Ni3 Zn1 (No. 221), neutral Zn vacancy, Zn-rich by ML-r2SCAN meta-GGA → defect formation energy 2.37 eV
Ir3 Re1 W2 (No. 47) by ML-r2SCAN, from the Fermi surface → mean free-carrier plasma frequency ω_pl 6.49 eV
Ba1 C1 Nb2 O10 Ra2 (No. 62) by ML-r2SCAN meta-GGA → static dielectric constant ε_0 24.3
Al18.3Si9.9Ti4.9B4.9O57N5 glass by ML-r2SCAN meta-GGA (remark: a learned potential made the glass) → static relative permittivity 7.7